{"compound": "ZrZnN2", "space_group": "P3m1", "system": "Fe on the Zn site", "method": "ML-HSE06", "remark": "further charges may be stable", "transition level ε(0/−) measured from the VBM [eV]": 2.52}
{"compound": "LiCuGeSe3", "space_group": "Cc", "system": "N on Se's site", "method": "ML-r²SCAN with HSE06 band edges", "remark": "further charges may be stable", "transition level ε(0/−) measured from the VBM [eV]": 0.11}
{"compound": "Cd2SrCs2S4", "space_group": "C2/m", "system": "P on the S site", "method": "ML-DD-RSH-CAM", "remark": "further charges may be stable", "transition level ε(0/−) measured from the VBM [eV]": 1.92}
{"compound": "Ba4Hf3O10", "space_group": "I4/mmm", "system": "Ta on Hf's site", "method": "ML-r²SCAN with HSE06 band edges", "remark": "further charges may be stable", "transition level ε(0/−) measured from the VBM [eV]": 4.84}
{"compound": "ScY3Se6", "space_group": "R-3", "system": "Cu on the Sc site", "method": "ML-HSE06", "remark": "further charges may be stable", "transition level ε(0/−) measured from the VBM [eV]": 0.38}
{"compound": "Ga16PtNi7S32", "space_group": "Cm", "system": "Pt-site vacancy", "method": "ML-DD-RSH-CAM", "remark": "further charges may be stable", "transition level ε(0/−) measured from the VBM [eV]": 1.01}
{"compound": "CaK6I8", "space_group": "Fm-3m", "system": "I self-interstitial", "method": "ML-DD-RSH-CAM", "remark": "further charges may be stable", "transition level ε(0/−) measured from the VBM [eV]": 2.92}
{"compound": "Ga7InN8", "space_group": "Cm", "system": "O on the N site", "method": "ML-r²SCAN with HSE06 band edges", "remark": "further charges may be stable", "transition level ε(0/−) measured from the VBM [eV]": 2.97}
{"compound": "BeO", "space_group": "P63mc", "system": "Cu on Be's site", "method": "ML-HSE06", "remark": "further charges may be stable", "transition level ε(0/−) measured from the VBM [eV]": 3.91}
{"compound": "barium disilicate (BaSi2O5)", "space_group": "Pnma", "system": "K on the Ba site", "method": "ML-r²SCAN with HSE06 band edges", "remark": "further charges may be stable", "transition level ε(0/−) measured from the VBM [eV]": 1.78}
{"compound": "BiGa2In4YSe12", "space_group": "P-421c", "system": "vanadium on the Ga site", "method": "ML-HSE06", "remark": "further charges may be stable", "transition level ε(0/−) measured from the VBM [eV]": 1.52}
{"compound": "yttrium orthophosphate (YPO4)", "space_group": "I41/amd", "system": "Ir on the Y site", "method": "ML-DD-RSH-CAM", "remark": "further charges may be stable", "transition level ε(0/−) measured from the VBM [eV]": 5.42}
{"compound": "zircon-type yttrium vanadate", "system": "N on the O site", "method": "ML-HSE06", "remark": "further charges may be stable", "transition level ε(0/−) measured from the VBM [eV]": 2.28}
{"compound": "silver hexafluoroarsenate(V) (AgAsF6)", "space_group": "R-3", "system": "Nb on the As site", "method": "ML-HSE06", "remark": "further charges may be stable", "transition level ε(0/−) measured from the VBM [eV]": 4.03}
{"compound": "yavapaiite-type BaSnP2O8", "system": "Al on the Sn site", "method": "ML-HSE06", "remark": "further charges may be stable", "transition level ε(0/−) measured from the VBM [eV]": 0.81}
{"compound": "AgAsS2", "space_group": "C2/c", "system": "Mo on the As site", "method": "ML-r²SCAN with HSE06 band edges", "remark": "further charges may be stable", "transition level ε(0/−) measured from the VBM [eV]": 1.57}
{"compound": "gallium(III) phosphide (GaP)", "space_group": "P63mc", "system": "vanadium on the Ga site", "method": "ML-r²SCAN with HSE06 band edges", "remark": "further charges may be stable", "transition level ε(0/−) measured from the VBM [eV]": 1.63}
{"compound": "AgAlO2", "space_group": "P63/mmc", "system": "C on O's site", "method": "ML-HSE06", "remark": "further charges may be stable", "transition level ε(0/−) measured from the VBM [eV]": 2.24}
{"compound": "CdGeAsP", "space_group": "Cc", "system": "Si on the P site", "method": "ML-r²SCAN with HSE06 band edges", "remark": "further charges may be stable", "transition level ε(0/−) measured from the VBM [eV]": 0.11}
{"compound": "Ba3MgSi4Ag8S16", "space_group": "I-4", "system": "antisite Mg on the Si sublattice", "method": "ML-HSE06", "remark": "further charges may be stable", "transition level ε(0/−) measured from the VBM [eV]": 0.11}
{"compound": "Al4GeO8", "space_group": "C2/m", "system": "antisite Al on the Ge sublattice", "method": "ML-r²SCAN with HSE06 band edges", "remark": "further charges may be stable", "transition level ε(0/−) measured from the VBM [eV]": 1.75}
{"compound": "AlBaLiP2", "space_group": "C2/m", "system": "Cs on the Ba site", "method": "ML-HSE06", "remark": "further charges may be stable", "transition level ε(0/−) measured from the VBM [eV]": 0.10}
{"compound": "Ga4C2SeS", "space_group": "C2/m", "system": "Mg on the Ga site", "method": "ML-r²SCAN with HSE06 band edges", "remark": "further charges may be stable", "transition level ε(0/−) measured from the VBM [eV]": 0.64}
{"compound": "Cs2Te3", "space_group": "Pnma", "system": "N on the Te site", "method": "ML-DD-RSH-CAM", "remark": "further charges may be stable", "transition level ε(0/−) measured from the VBM [eV]": 1.39}